ML-r2SCAN meta-GGA predicts that Ga dissolved in Al at 750 K has a segregation free energy at grain boundaries (ΔF_seg) of -0.24 eV.

ML-r2SCAN meta-GGA gives Zr dissolved in Ag at 600 K a segregation free energy at grain boundaries (ΔF_seg) of -0.14 eV.

ML-r2SCAN meta-GGA gives the C impurity in HCP Co at T = 700 K a segregation free energy at grain boundaries (ΔF_seg) of -0.55 eV.

ML-r2SCAN meta-GGA gives Sr in Cu at 850 K a segregation free energy at grain boundaries (ΔF_seg) of -1.93 eV.

ML-r2SCAN meta-GGA gives Ru dissolved in Al at 500 K a segregation free energy at grain boundaries (ΔF_seg) of -0.48 eV.

ML-r2SCAN meta-GGA predicts that Tc dissolved in Ir at 550 K has a segregation free energy at grain boundaries (ΔF_seg) of -0.07 eV.

ML-r2SCAN meta-GGA gives As dissolved in Au at 400 K a segregation free energy at grain boundaries (ΔF_seg) of -0.42 eV.

ML-r2SCAN meta-GGA gives Ti in Mo at 400 K a segregation free energy at grain boundaries (ΔF_seg) of -0.15 eV.

ML-r2SCAN meta-GGA gives Rh dissolved in Al at 800 K a segregation free energy at grain boundaries (ΔF_seg) of -0.51 eV.

ML-r2SCAN meta-GGA predicts that Tl dissolved in Ru at 600 K has a segregation free energy at grain boundaries (ΔF_seg) of -0.96 eV.

ML-r2SCAN meta-GGA gives C dissolved in Ni at 900 K a segregation free energy at grain boundaries (ΔF_seg) of -0.79 eV.

ML-r2SCAN meta-GGA predicts that La dissolved in Rh at 900 K has a segregation free energy at grain boundaries (ΔF_seg) of -1.78 eV.

ML-r2SCAN meta-GGA gives the Y impurity in HCP Co at T = 550 K a segregation free energy at grain boundaries (ΔF_seg) of -1.38 eV.

ML-r2SCAN meta-GGA gives Ni dissolved in Rh at 900 K a segregation free energy at grain boundaries (ΔF_seg) of -0.21 eV.

ML-r2SCAN meta-GGA gives Mn dissolved in W at 900 K a segregation free energy at grain boundaries (ΔF_seg) of -0.62 eV.

ML-r2SCAN meta-GGA predicts that Sn in Mo at 400 K has a segregation free energy at grain boundaries (ΔF_seg) of -0.95 eV.

ML-r2SCAN meta-GGA gives Be dissolved in Ta at 400 K a segregation free energy at grain boundaries (ΔF_seg) of -1.72 eV.

ML-r2SCAN meta-GGA predicts that Br dissolved in Mo at 600 K has a segregation free energy at grain boundaries (ΔF_seg) of -1.75 eV.

ML-r2SCAN meta-GGA gives Be in Au at 700 K a segregation free energy at grain boundaries (ΔF_seg) of -0.52 eV.

ML-r2SCAN meta-GGA gives B in Mo at 400 K a segregation free energy at grain boundaries (ΔF_seg) of -2.96 eV.

ML-r2SCAN meta-GGA predicts that Mo in hcp Co at 400 K has a segregation free energy at grain boundaries (ΔF_seg) of -0.25 eV.

ML-r2SCAN meta-GGA gives Cd in W at 750 K a segregation free energy at grain boundaries (ΔF_seg) of -1.43 eV.

ML-r2SCAN meta-GGA gives F dissolved in Co at 750 K a segregation free energy at grain boundaries (ΔF_seg) of -1.26 eV.

ML-r2SCAN meta-GGA predicts that Cd in Co at 600 K has a segregation free energy at grain boundaries (ΔF_seg) of -0.67 eV.

ML-r2SCAN meta-GGA predicts that Au in Ru at 400 K has a segregation free energy at grain boundaries (ΔF_seg) of -0.73 eV.

ML-r2SCAN meta-GGA gives Be dissolved in Pd at 400 K a segregation free energy at grain boundaries (ΔF_seg) of -0.55 eV.

ML-r2SCAN meta-GGA predicts that K dissolved in W at 600 K has a segregation free energy at grain boundaries (ΔF_seg) of -2.72 eV.

ML-r2SCAN meta-GGA gives H dissolved in Ag at 600 K a segregation free energy at grain boundaries (ΔF_seg) of 0.00 eV.

ML-r2SCAN meta-GGA gives Ba in Ti at 550 K a segregation free energy at grain boundaries (ΔF_seg) of -0.62 eV.

ML-r2SCAN meta-GGA predicts that Zn in Pt at 500 K has a segregation free energy at grain boundaries (ΔF_seg) of 0.01 eV.

ML-r2SCAN meta-GGA predicts that Hg in Cu at 800 K has a segregation free energy at grain boundaries (ΔF_seg) of -0.51 eV.

ML-r2SCAN meta-GGA gives Na dissolved in Rh at 900 K a segregation free energy at grain boundaries (ΔF_seg) of -0.71 eV.